{"formula": "Bi3Cd2Cs12HgSb3", "sg": "R3m, No. 160", "case": "temperature: 300", "xc": "ML-r²SCAN+rVV10", "κ_L (avg., isotopically pure, 300 K, r2SCAN-BTE) [W/mK]": 0.255}
{"formula": "CsO8Sb3", "sg": "C2/c, No. 15", "case": "temperature: 300", "xc": "ML-r²SCAN+rVV10", "κ_L (avg., isotopically pure, 300 K, r2SCAN-BTE) [W/mK]": 3.4}
{"formula": "C10Si9Sn", "sg": "P3m1, No. 156", "case": "temperature: 300", "xc": "ML-r2SCAN", "κ_L (avg., isotopically pure, 300 K, r2SCAN-BTE) [W/mK]": 200}
{"formula": "CaAl2O4", "sg": "I41/amd", "case": "at 300 K", "xc": "ML-r²SCAN+U", "κ_lat without phonon-isotope scattering [W/mK]": 8.7}
{"formula": "AcP2Se6Tl", "sg": "P21, No. 4", "xc": "ML-r2SCAN", "κ_L (avg., isotopically pure, 300 K, r2SCAN-BTE) [W/mK]": 0.52}
{"formula": "LuGa11N12", "sg": "Cmc21", "xc": "ML-r²SCAN+rVV10", "κ_L (avg., isotopically pure, 300 K, r2SCAN-BTE) [W/mK]": 77}
{"formula": "MoSe2Te2W", "sg": "P-6m2, No. 187", "xc": "ML-r2SCAN", "κ_L (avg., isotopically pure, 300 K, r2SCAN-BTE) [W/mK]": 23.2}
{"formula": "Ca6MgNiO12Ti2", "sg": "P-1, No. 2", "case": "at 300 K", "xc": "ML-r²SCAN+U", "κ_lat without phonon-isotope scattering [W/mK]": 3.8}
{"formula": "Ge3Se32Si7Zn14", "sg": "Amm2, No. 38", "xc": "ML-r2SCAN", "κ_L (avg., isotopically pure, 300 K, r2SCAN-BTE) [W/mK]": 2.14}
{"formula": "Ca5P2Se2", "sg": "C2/m, No. 12", "case": "at 300 K", "xc": "ML-r2SCAN", "κ_lat without phonon-isotope scattering [W/mK]": 2.74}
{"formula": "norbergite-type Al3BO6", "case": "at 300 K", "xc": "ML-r²SCAN+U", "κ_lat without phonon-isotope scattering [W/mK]": 17.8}
{"formula": "B4CP4Si", "sg": "R3m, No. 160", "case": "temperature: 300", "xc": "ML-r2SCAN", "κ_L (avg., isotopically pure, 300 K, r2SCAN-BTE) [W/mK]": 295}
{"formula": "Na4In8SnSi2Te19", "sg": "C2", "case": "temperature: 300", "xc": "ML-r²SCAN+rVV10", "κ_L (avg., isotopically pure, 300 K, r2SCAN-BTE) [W/mK]": 0.319}
{"formula": "PdSiS", "sg": "P213", "case": "temperature: 300", "xc": "ML-r²SCAN+rVV10", "κ_L (avg., isotopically pure, 300 K, r2SCAN-BTE) [W/mK]": 32.2}
{"formula": "La3NbO7", "sg": "Cmcm, No. 63", "case": "at 300 K", "xc": "ML-r2SCAN", "κ_lat without phonon-isotope scattering [W/mK]": 2.02}
{"formula": "Al2N4SiZn", "sg": "P41212, No. 92", "xc": "ML-r2SCAN", "κ_L (avg., isotopically pure, 300 K, r2SCAN-BTE) [W/mK]": 58}
{"formula": "In4KSb3Te11", "sg": "I4/mcm, No. 140", "xc": "ML-r2SCAN", "κ_L (avg., isotopically pure, 300 K, r2SCAN-BTE) [W/mK]": 0.49}
{"formula": "CuKS4Sc2", "sg": "Cmcm, No. 63", "case": "at 300 K", "xc": "ML-r2SCAN", "κ_lat without phonon-isotope scattering [W/mK]": 3.4}
{"formula": "CaRbSb", "sg": "C2221, No. 20", "case": "temperature: 300", "xc": "ML-r2SCAN", "κ_L (avg., isotopically pure, 300 K, r2SCAN-BTE) [W/mK]": 0.96}
{"formula": "Bi4LaO20Si4Y3", "sg": "Fmm2, No. 42", "case": "at 300 K", "xc": "ML-r2SCAN", "κ_lat without phonon-isotope scattering [W/mK]": 1.42}
{"formula": "Ga2Cr3O12", "sg": "R-3", "case": "temperature: 300", "xc": "ML-r2SCAN", "κ_L (avg., isotopically pure, 300 K, r2SCAN-BTE) [W/mK]": 1.20}
{"formula": "AuSe3SrY", "sg": "C2/m, No. 12", "case": "temperature: 300", "xc": "ML-r2SCAN", "κ_L (avg., isotopically pure, 300 K, r2SCAN-BTE) [W/mK]": 0.96}
{"formula": "BrLa2LuO4", "sg": "P4/mmm, No. 123", "case": "at 300 K", "xc": "ML-r2SCAN", "κ_lat without phonon-isotope scattering [W/mK]": 5.5}
{"formula": "GeO4Pt", "sg": "Imma, No. 74", "case": "temperature: 300", "xc": "ML-r2SCAN", "κ_L (avg., isotopically pure, 300 K, r2SCAN-BTE) [W/mK]": 43}